Estimated by a model fitted to DFT

ML-hybrid DFT (HSE06) gives the silver–silver complex (Ag_Si–Ag_Si) in diamond cubic Si (remark: shallow levels aren't counted) a double acceptor level (1-/2-) above E_v of 1.05 eV. estimated hybrid DFT (HSE06) predicts that the fluorine–zirconium complex (F_i–Zr_Ga) in wurtzite GaN (P63mc, no. 186) (remark: shallow levels aren't counted) has a donor level (1+/0) above E_v of 0.24 eV.